Estimates from a network trained on simulations for materials that may not exist (not calculations):

When Sc5Zn21InPd2Au12 (P1) is calculated with ML-r²SCAN, the DOS(EF) (with SOC) is 0.345 per eV per atom.
When SrAlClF4 (P-1) (temperature: 300 K) is calculated with ML-r²SCAN, the lattice thermal conductivity κl in the c direction is 1.91 W m⁻¹ K⁻¹.
We ran ML-r²SCAN on Ag3AsS4 (I-42m) and found that its bulk modulus −V(∂P/∂V) is 55 GPa.
When Sr3AlAs3 (Pnma) is calculated with ML-r²SCAN, the bulk modulus −V(∂P/∂V) is 43 GPa.